Estimates for ideal, clean interfaces

At the surrogate r2SCAN+rVV10 level, Pnma SrCaGe(001) on R-3m NiBr2(0001) shows a work of separation of 0.53 J/m². At the surrogate r2SCAN+rVV10 level, paratellurite-structured TeO₂(101) with a CoAl(110) overlayer (remark: this method failed a lab check: a work of adhesion's change between two substrates) shows a work of separation of 1.75 J/m². According to surrogate r2SCAN+rVV10, CuSe₂(001) on top of Gd₂BiO₂(001) has a work of separation of 3.11 J/m². According to surrogate r2SCAN+rVV10, I4/mmm MoSi2(001) on Fm-3m Ca(110) has a work of separation of 2.49 J/m². At the surrogate r2SCAN+rVV10 level, Pt₂Si(100) on top of Li₂S(110) (remark: this method failed a lab check: work of separation) shows a work of separation of 1.14 J/m². At the surrogate r2SCAN+rVV10 level, P21/c MoO2(010) on Pm-3n V3Si(100) shows a work of separation of 3.08 J/m². At the surrogate r2SCAN+rVV10 level, P4132 Mo3Al2C(100) on P42/nmc HgI2(001) (remark: this method failed a lab check: work of separation) shows a work of separation of 1.29 J/m². According to surrogate r2SCAN+rVV10, TiSi₂(001) (Fddd) on top of Fe₃O₄(100) has a work of separation of 2.31 J/m².